Surrogate-model predictions

## bcc Ra (110) on top of pyrochlore Lu$_{2}$Sn$_{2}$O$_{7}$ (110)
surrogate r²SCAN+rVV10 results
remark: this method failed a lab check: work of separation
separation work: 1.8 J/m²

## P-3m1 BaMg2As2(10-11) on Pnma YAlO3(001)
surrogate r²SCAN+rVV10 results
separation work: 1.1 J/m²

## hexagonal Pt$_{2}$B (0001) on top of InSe (0001) [P6$_{3}$/mmc]
surrogate r²SCAN+rVV10 results
remark: this method failed a lab check: work of separation
separation work: 1 J/m²

## hexagonal NbSe$_{2}$ (0001) on top of cubic Rb$_{2}$SnCl$_{6}$ (111)
surrogate r²SCAN+rVV10 results
remark: this method failed a lab check: work of separation
separation work: 0.3 J/m²